Estimated by a model fitted to DFT

Q: What does ML-predicted r2SCAN+rVV10 give for the fcc Cu(100)/cubic ZrIr3(100) interface?
A: The interfacial work of separation is 4.08 J m⁻².